Estimates, from a fitted model

For each compound: ML-estimated heat of formation [eV per atom]; ML-estimated Debye θ [K]; ML-estimated thermal conductivity k [W/(cm K)]; ML-estimated shear modulus [gigapascals]; ML-estimated mean atomic volume [Å³]
Fe0.8Ru1.2S3O19.75H15.5 | -1.24, 376, 0.0213, 16, 9.55
CsIO2 | -1.10, 146, 0.0116, 9, 25.2
AlSeBr | -1.23, 159, 0.0229, 8, 29.0
Cs2LiHoBr6 | -2.16, 148, 0.00483, 9, 33.8
chlorine(V) fluoride | -0.71, 184, 0.0109, 5.1, 14.99
NH4Fe(SO4)2 | -1.24, 386, 0.0178, 18, 10.38
Si4Se9 | -0.56, 154, 0.0404, 7.2, 28.4
AgRh3S5 | -0.46, 247, 0.0365, 30, 17.31
La2Si17 | -0.18, 475, 0.166, 54, 18.63
I4/mmm CoPd8 | -0.03, 294, 0.60, 59, 14.39
Fe3N2 | -0.16, 520, 0.130, 90, 9.61
Pmmn Tm2Cd | -0.30, 203, 0.141, 30, 26.5
La0.05Nd0.95CoO2.985 | -2.59, 473, 0.0400, 90, 10.82
Li2Se3 | -0.80, 229, 0.0127, 14, 20.9
Mo3Au | 0.08, 310, 0.199, 90, 15.92
Gd9Fe3Re3O28 | -2.87, 381, 0.0198, 65, 12.28
C2/m Ag14Na5S10 | -0.43, 192, 0.00423, 15, 20.2
Sr2Al2SiO7 | -3.46, 531, 0.0216, 53, 13.57
NbPd2 | -0.37, 352, 0.487, 80, 15.30
ErSb3Te2S2O16 | -1.70, 272, 0.0140, 23, 14.57
SrNb2B9 | -0.56, 820, 0.291, 180, 9.95
ScS2 | -1.80, 392, 0.0418, 38, 19.68
Cu5P6 | -0.15, 366, 0.108, 47, 15.17
PtMo2 | -0.19, 370, 0.204, 110, 15.32